{"formula": "Rb₂Sb₂OF₁₀", "sg": "I-4m2", "case": "vacancy on the F sublattice, in the growth regime where the defect forms most readily", "xc": "ML-r2SCAN with HSE06 band edges", "remark": "further charges may be stable", "formation energy with the Fermi level at midgap [eV]": 0.58}
{"formula": "strontium magnesium fluoride", "sg": "Cmc2₁", "case": "Na substituting for Sr, in the growth regime where the defect forms most readily", "xc": "ML-r2SCAN with HSE06 band edges", "remark": "further charges may be stable", "formation energy with the Fermi level at midgap [eV]": -1.46}
{"formula": "SnCo₂Zr₂Se", "sg": "R3m", "xc": "ML-r2SCAN+rVV10", "K_0 [GPa]": 149}
{"formula": "Ba3Ga4O9", "sg": "P-1", "case": "interstitial O", "xc": "an ML model of the study of a defect (r2SCAN, against HSE06's band edges)", "remark": "further charges may be stable", "defect formation enthalpy at mid-gap E_F under the growth conditions most favourable to the defect [eV]": 1.74}
{"formula": "Sr (001) deposited on ScPO₄ (100)", "xc": "ML-r2SCAN+rVV10", "remark": "this method failed a lab check", "ideal work of separation (W_sep) [J m⁻²]": 0.85}
{"formula": "amorphous Bi45Y26Hf17Cu12 oxide", "xc": "ML-r2SCAN+rVV10", "remark": "a learned potential made the glass", "Young's modulus of elasticity [GPa]": 70}
{"formula": "MoAgNi₅Zn₃Ti₈", "sg": "Immm", "xc": "ML-r2SCAN meta-GGA", "modulus of rigidity [GPa]": 52}
{"formula": "WAlLa₂N₅", "sg": "P2₁2₁2₁", "xc": "ML-r2SCAN meta-GGA", "electron effective mass [m0]": 1.74}